A machine-learned model estimated all of the following values to approximate the stated functional; they are not calculations or measurements. Some random noise has been added.

Based on ML-estimated r2SCAN+rVV10, the relaxed work of separation (impurity left on the energetically preferred surface) for the Sb(0001)/W2B(101) boundary decorated with 1.4e15 F atoms per square centimetre (remark: this method has passed no lab check, and failed one on pairs that react) is estimated at 0.3 J/m2.
Here the work of separation for the Al(111)/VB(101) interface after the addition of N at an areal density of 5.2 nm^-2 (remark: not checked against measurements) is given by ML-estimated r2SCAN as 2.1 J/m2.
For a layer of Ni(001) on a substrate of MgGa2O4(001) with 3/4 ML of F sandwiched between them (remark: not checked against measurements), the ML-estimated r2SCAN relaxed separation work (lower of the values for leaving the impurity on the film or on the substrate) is about 0.33 J/m2.
For Y(0001) in contact with HfC(001) across an interface containing 5.6 atoms of Si per square nanometre (remark: not checked against measurements), the relaxed adhesion energy (work per area to split the interface, minimized over which surface keeps the impurity) at the ML-estimated r2SCAN level of theory is 1.76 J/m2.
For the work of separation after relaxation of a film of CuPd(110) on RuO2(100) with B impurities at 7.2e14 cm⁻² at the interface (remark: not checked against measurements), ML-estimated r2SCAN yields about 1.3 J/m2.
At the ML-estimated r2SCAN+rVV10 level, the impurity-modified work of separation for an interface holding H at 9.2 atoms per nm² between V(110) and Ti5Si3(10-10) (remark: this method has passed no lab check, and failed one on pairs that react) is 4.3 J/m2.
Turning to the W(110)-on-SrMoO3(110) interface carrying 4.5 atoms of P per square nanometre (remark: not checked against measurements), the ML-estimated r2SCAN relaxed adhesion energy (work per area to split the interface, minimized over which surface keeps the impurity) amounts to 0.8 J/m2.
Estimated relaxed film-substrate work of separation for the Sb(0001)/B-terminated ScB2(11-21) boundary decorated with an amount of H equivalent to 1/2 ML (remark: this method has passed no lab check, and failed one on pairs that react) (ML-estimated r2SCAN+rVV10): 0.9 J/m2.
The film-substrate work of separation (including relaxation, with the impurity remaining on the surface where it is more stable) obtained with ML-estimated r2SCAN+rVV10 for NiAl(110)/Ni2Si(210) with 9.7 atoms/nm² of F between film and substrate (remark: this method has passed no lab check, and failed one on pairs that react) is about 0.53 J/m2.
Checked the ML-estimated r2SCAN+rVV10 separation energy per unit area (after relaxation, impurity kept on the side that minimizes the energy) for an interface holding 3.5 B atoms per square nanometre between NiAl(110) and Ni2B(112) (remark: this method has passed no lab check, and failed one on pairs that react) and got about 3.6 J/m2.
The ML-estimated r2SCAN prediction for the relaxed separation work (lower of the values for leaving the impurity on the film or on the substrate) of a film of Sb(0001) on TaSi2(10-11) with C at a coverage of 1.90 ML at the interface (remark: not checked against measurements) is 0.37 J/m2.
The ML-estimated r2SCAN+rVV10 number for the work of separation (relaxed, with the impurity staying on whichever surface gives the lower energy) of Au(111) on TaSi2(11-21) with 13.0 atoms/nm² of B where the two meet (remark: this method has passed no lab check, and failed one on pairs that react) is 1.7 J/m2.
Q: What is the ML-estimated r2SCAN interfacial work of separation (both surfaces relaxed, impurity retained by the one that binds it more strongly) for the Os(0001)/PtCoO2(01-12) stack with Cl at 5.8 atoms per nm² between the layers (remark: not checked against measurements)? A: 0.2 J/m2.
When CuPd(110) bonded to bixbyite-type In2O3(110) with 5.5 N atoms per square nanometre in between (remark: this method failed a lab check: a work of adhesion's change between two substrates) is treated with ML-estimated r2SCAN+rVV10, the interfacial work of separation is 0.29 J/m2.
